Machine-learning estimates, not calculations

4H-SiC in #186, (O_C + Pd_Si) complex / surrogate HSE06 / binding energy (positive if they attract) (O_C(+2) + Pd_Si(-1) → O_C–Pd_Si(+1)): 2.14 eV
theta-Al2O3 in #12, (Ge_Al + Cr_i) complex / ML-HSE06 / binding energy (positive if they attract) (Ge_Al(-1) + Cr_i(+1) → Ge_Al–Cr_i(0)): 1.42 eV
ordered Hf0.5Zr0.5O2 in #7, (O_Zr + Cu_i) complex, ordered alloy / estimated HSE06 / binding energy (positive if they attract) (O_Zr(-4) + Cu_i(+1) → O_Zr–Cu_i(-3)): 2.38 eV
alpha-quartz SiO2 in P3221, Be on Si's site next to interstitial Li / estimated HSE06 (remark: shallow levels aren't counted) / transition level above valence band (+1/0): 0.83 eV
TiN in Fm-3m, Br migration by the vacancy mechanism, rock-salt, on N's site, paired with a vacancy of N / surrogate r2SCAN / migration barrier: 3.44 eV
CdTe, germanium hopping between interstitial positions, charge state +2 / ML-predicted HSE06 / migration barrier: 0.83 eV
cubic BAs in #216, (O_As + Zr_B) complex / ML-estimated HSE06 (remark: shallow levels aren't counted) / transition level below conduction band (+2/+1): 1.8 eV
C in #227, (N_C + O_C) complex / ML-estimated HSE06 / binding energy (positive if they attract) (N_C(0) + O_C(0) → N_C–O_C(0)): 3.74 eV
baddeleyite (ZrO2), (In_Zr + W_Zr) complex / surrogate HSE06 / binding energy (positive if they attract) (In_Zr(-1) + W_Zr(+2) → In_Zr–W_Zr(+1)): 0.6 eV
beta-Si3N4 in #176, (O_N + Sr_Si) complex / surrogate HSE06 (remark: shallow levels aren't counted) / transition level above valence band (+2/+1): 0.02 eV
ZrSiO4 in #141, zinc hopping between interstitial positions, zircon-type, charge state +2 / estimated HSE06 / migration barrier: 0.08 eV
AlN, (Mn_Al + Si_Al) complex / ML-predicted HSE06 (remark: shallow levels aren't counted) / transition level above valence band (+3/+2): 0.03 eV
rhombohedral LaAlO3 in #167, (As_La + F_i) complex / ML-estimated HSE06 / binding energy (positive if they attract) (As_La(+2) + F_i(0) → As_La–F_i(+2)): 0.6 eV
2H-WS2 in P63/mmc, Mn on W's site next to P on S's site / ML-estimated HSE06 / binding energy (positive if they attract) (Fermi level at mid-gap): 0.32 eV
InGaZnO4 in P2/m, Re on In's site next to a vacancy of In, an ordered alloy / ML-predicted HSE06 (remark: shallow levels aren't counted) / transition level above valence band (0/-1): 2.76 eV
InP, (Be_In + Y_In) complex / surrogate HSE06 / binding energy (positive if they attract) (Be_In(-1) + Y_In(0) → Be_In–Y_In(-1)): 0.1 eV
monoclinic HfO2 in #14, substitutional iodine impurity at the oxygen site next to vanadium in an interstitial position / ML-HSE06 (remark: shallow levels aren't counted) / transition level above valence band (+4/+3): 2.27 eV
bixbyite Sc2O3, (Nb_Sc + Zr_Sc) complex / surrogate HSE06 (remark: shallow levels aren't counted) / transition level below conduction band (0/-1): 0.64 eV
Ge, (Te_Ge + V_Ge) complex / surrogate HSE06 (remark: shallow levels aren't counted) / transition level above valence band (0/-1): 0.23 eV
β-Ga2O3 in #12, (Ba_Ga + N_O) complex / surrogate HSE06 / binding energy (positive if they attract) (Ba_Ga(0) + N_O(+1) → Ba_Ga–N_O(+1)): 1.29 eV
diamond cubic Si in Fd-3m, P on Si's site next to interstitial Mn / estimated HSE06 / binding energy (positive if they attract) (P_Si(+1) + Mn_i(0) + e⁻ → P_Si–Mn_i(0)): 0.38 eV
sinoite (Si2N2O), (Ga_Si + I_N) complex / ML-predicted HSE06 / binding energy (positive if they attract) (Ga_Si(-1) + I_N(+2) → Ga_Si–I_N(+1)): 2.12 eV
GaP, (Ag_Ga + Ta_Ga) complex / estimated HSE06 / binding energy (positive if they attract) (between neutral defects): 2.47 eV
GaAs, (Cr_i + Li_i) complex / ML-estimated HSE06 / binding energy (positive if they attract) (Cr_i(+1) + Li_i(+1) → Cr_i–Li_i(+2)): -0.14 eV